Pd2YAl [Fm-3m] | ML-r2SCAN | imaginary dielectric function ε2 (interband only) at 2 eV 4.66
Sb2NbAu2Al2 [C2/m] | ML-r2SCAN | elastic constant C66 41.0 GPa
Ti3Ta4Mg3B8C4N2 [P-6m2] | ML-r2SCAN | cohesive energy per atom 6.73 eV atom⁻¹
zirconium lead antimonide Zr5PbSb3 [Cmm2] | ML-r2SCAN | imaginary part of the dielectric constant at a wavelength of 633 nm 18.0
iron vanadium aluminum carbide FeV2AlC [P4/mmm] | ML-r2SCAN | ρ × λ (best axis) 15.5 ×10⁻¹⁶ Ω m²
RbCo(SeO4)2 [P-3] | ML-r²SCAN shifted to the HSE06 gap | constringence 17.2
RbAmP2S6 [P-1] | ML-r2SCAN | cohesive energy per atom 3.77 eV atom⁻¹
Sr3Si3GeP2O15 [I222] | ML-r²SCAN+rVV10 | energy separation ΔE to the next valence band 0.949 eV